formula  space group  case  functional  remark  deepest defect level measured from the nearest band edge [eV]
Sn₃GeO₅  P2₁  germanium-site gallium (Ga_Ge)  ML-r²SCAN, against HSE06's band edges  -  0.31
HfO₂  P2₁/c  phosphorus interstitial (Pᵢ)  ML-r²SCAN, against HSE06's band edges  -  2.8
Cu2ZnSnSe2S2  C2  Mn on Cu's site  ML-r²SCAN, against HSE06's band edges  -  0.19
Zn₆In₈Ag₄TePbSe₂₂  Pm  carbon interstitial (Cᵢ)  ML-r²SCAN, against HSE06's band edges  -  0.29
NaPO₃  R3c  phosphorus-site silicon (Si_P)  ML-r²SCAN, against HSE06's band edges  -  2.8
Cs₂MnAl(CN)₆  Fm3̄m  hydrogen interstitial (Hᵢ)  ML-r²SCAN+rVV10, against HSE06's band edges  -  1.6
SrTiI6  P-1  interstitial Ca  ML-r²SCAN+rVV10, against HSE06's band edges  -  0.6
Mg3As2  P42/nmc  Li on Mg's site  ML-r²SCAN, against HSE06's band edges  -  0.36
ordered Sn₀.₅Ge₀.₅Te  Pm  tin-site titanium (Ti_Sn)  ML-r²SCAN+rVV10, against HSE06's band edges  -  0.12
CaMgTi2O6  R3  interstitial Se  ML-r²SCAN, against HSE06's band edges  -  2.5
ordered Ga₀.₅Al₀.₅As₀.₅P₀.₅  R3m  aluminum-site nickel (Ni_Al)  ML-r²SCAN, against HSE06's band edges  -  0.7
GaCl₂  Pnma  hydrogen interstitial (Hᵢ)  ML-r²SCAN+rVV10, against HSE06's band edges  -  2.2
Tm₃GaO₆  Cmc2₁  hydrogen interstitial (Hᵢ)  ML-r²SCAN, against HSE06's band edges  4f levels left out  1.7
ordered Hf₀.₅Zr₀.₅NI₀.₅Br₀.₅  P2  nitrogen-site germanium (Ge_N)  ML-r²SCAN+rVV10, against HSE06's band edges  -  1.1
Cd₃Te₂S  P3m1  cadmium-site sodium (Na_Cd)  ML-r²SCAN+rVV10, against HSE06's band edges  -  0.18
SnTiO₄  P2₁/c  boron interstitial (Bᵢ)  ML-r²SCAN, against HSE06's band edges  -  0.6
Pu3U3S2O14  P21  interstitial S  ML-r²SCAN, against HSE06's band edges  -  0.9
Li₂Ga₂TiGeO₈  P2₁2₁2₁  carbon interstitial (Cᵢ)  ML-r²SCAN, against HSE06's band edges  -  2.2
CeHf₃O₈  P1  cerium-site strontium (Sr_Ce)  ML-r²SCAN, against HSE06's band edges  -  1.1
ordered Mg₀.₅Cd₀.₅Se  P4̄m2  cadmium-site sodium (Na_Cd)  ML-r²SCAN+rVV10, against HSE06's band edges  -  0.6
ordered Sc₅.₅Ga₁₀.₅BP₁₂N₅  Cm  hydrogen interstitial (Hᵢ)  ML-r²SCAN, against HSE06's band edges  -  0.43
wolframite-type ZnMoO₄  -  zinc-site copper (Cu_Zn)  ML-r²SCAN, against HSE06's band edges  -  1.3
ZnSiAsP  Cc  Ge on Si's site  ML-r²SCAN, against HSE06's band edges  -  0.26
Bi14O20(SO4)  Cm  Mg on Bi's site  ML-r²SCAN, against HSE06's band edges  -  1.0
NdBiO₃  R3c  oxygen vacancy defect (Vac_O)  ML-r²SCAN, against HSE06's band edges  4f levels left out  1.9
ScVO₄  P2/c  nickel interstitial (Niᵢ)  ML-r²SCAN, against HSE06's band edges  -  1.4
CdGeAs₂  I4̄2d  germanium-site antimony (Sb_Ge)  ML-r²SCAN, against HSE06's band edges  -  0.10
ordered LiTa₀.₁₂₅Nb₀.₈₇₅O₃  R3  tantalum-site scandium (Sc_Ta)  ML-r²SCAN, against HSE06's band edges  -  1.4
In₇BN₈  Cm  nitrogen interstitial (Nᵢ)  ML-r²SCAN, against HSE06's band edges  -  0.39
ordered BeCdSe₁.₅S₀.₅  I4mm  ytterbium interstitial (Ybᵢ)  ML-r²SCAN, against HSE06's band edges  -  0.8
K₂PtSe₂  Immm  selenium-site antimony (Sb_Se)  ML-r²SCAN+rVV10, against HSE06's band edges  -  0.7
ScNbO₄  P2/c  niobium-site tungsten (W_Nb)  ML-r²SCAN, against HSE06's band edges  -  1.2